| Crystal | Space group | Case | Theory | Remark | Ionization potential [eV] |
|---|---|---|---|---|---|
| Ta4Sm3As3O22 | Pna21, #33 | (100) surface plane | ML-r²SCAN | 4f levels left out | 7.13 |